Estimated by a model fitted to DFT

Fe3Si (110)/SnO2 (100) stack by estimated r2SCAN+rVV10 (remark: this method failed a lab check: work of separation) => interface separation energy 2.85 J/m2
Sr (111) bonded to Ta3N5 (110) (pseudobrookite structure) by estimated r2SCAN+rVV10 (remark: this method failed its lab check) => work of interfacial separation per unit area 1.49 J/m2
CoSi (111)/Cr3Si (100) stack by estimated r2SCAN+rVV10 => interface separation energy 4.38 J/m2
TaB2 (10-12)/WC (10-10) stack by estimated r2SCAN+rVV10 => interface separation energy 3.91 J/m2
Ag2GeS3 (010)/BaAu2P4 (011) stack by estimated r2SCAN+rVV10 => interface separation energy 0.99 J/m2
VTc (100)/Li3PO4 (101) stack by estimated r2SCAN+rVV10 (remark: this method failed a lab check: work of separation) => interface separation energy 1.2 J/m2
TiPtGe (110)/ZnCl2 (010) stack by estimated r2SCAN+rVV10 => interface separation energy 1.39 J/m2
Cu (111) bonded to YVO4 (110) (zircon structure) by estimated r2SCAN+rVV10 (remark: this method failed a lab check: a work of adhesion's change between two substrates) => work of interfacial separation per unit area 0.71 J/m2
ThN (111)/CrB (111) stack by estimated r2SCAN+rVV10 => interface separation energy 3.94 J/m2
SnSb2Te4 (0001)/hexagonal CdS (0001)B stack by estimated r2SCAN+rVV10 => interface separation energy 0.34 J/m2
Lu (0001)/t-HfO2 (001) stack by estimated r2SCAN+rVV10 (remark: this method failed a lab check: work of separation) => interface separation energy 2.29 J/m2
Pm-3m TmMg(100) on I4/mcm Hf2Si(211) by estimated r2SCAN+rVV10 => interface separation energy 2.69 J/m2
R-3m Ge4As2Te7(0001) on P63/mmc GaS(0001) by estimated r2SCAN+rVV10 => interface separation energy 0.22 J/m2
NbO (100)/NdSe (100) stack by estimated r2SCAN+rVV10 => interface separation energy 2.37 J/m2
HoHg (111)/TbTe (100) stack by estimated r2SCAN+rVV10 => interface separation energy 1.43 J/m2
GeS (100)/Ag5SbS4 (110) stack by estimated r2SCAN+rVV10 => interface separation energy 0.34 J/m2